At the ML-r²SCAN level, ScMg3Pd12 (space group P4/mmm) shows a reflectance (633 nm) of 53.7 %. At the ML-r²SCAN level, MgZrPbHf (space group P4mm) shows a reflectance (633 nm) of 56.1 %. At the ML-r²SCAN level, Co2CuZnN (space group P4/mmm) shows a reflectance (633 nm) of 49.1 %. According to ML-r²SCAN, BaIn5Sn2 (space group Immm) has a reflectance (633 nm) of 70.0 %.